Estimates, from a fitted model

# ML-estimated polycrystalline shear modulus [GPa]; ML-estimated melting point [K]; ML-estimated modulus of compression [GPa]
orthorhombic Pt5P4O20 (space group P2_12_12_1, orthorhombic) is 45.1 1140 71
Mg2AlAgTe4 is 14.6 1210 41.9
B0.0025N0.9975 is 1.19 67.7 2.25
Ca3Gd2Ge3O12 is 51 1971 114
Zn3Bi2 is 15.1 727 46.4
RbI0.3Cl0.7 is 6.6 939 14.8
TaCr2SbO8 is 115 2042 195
DyZr2B2C6 is 113 2488 186
Dy5In5Ni2 is 38.8 1375 71
HfN2 (hafnium dinitride) is 191 2439 314
Au3AsS3 is 8.6 729 29.5
Pt0.94Ni0.06B1.92 (space group P6/mmm) is 88 1621 264
orthorhombic SiAgMo (space group Cmcm, orthorhombic) is 81 1616 165
NbV2 is 40.4 2087 185
KAlSi is 23.4 1105 34.8
FeY0.3Sc1.7O4 is 64 2099 170